Estimates for ideal, clean interfaces

crystal	method	remark	work of separation [J/m²]
TiSb2(110) deposited on NaCl(100)	ML-r2SCAN+rVV10	this method failed a lab check: work of separation	0.25
Ga2Se3(010) deposited on NaTmS2(10-14)	ML-r2SCAN+rVV10	-	0.62
FeAl3Si2(110) deposited on CaBr2(110)	ML-r2SCAN+rVV10	this method failed a lab check: work of separation	0.45
LaCu2(10-11) deposited on AgLaOS(001)	ML-r2SCAN+rVV10	this method failed a lab check: work of separation	2.22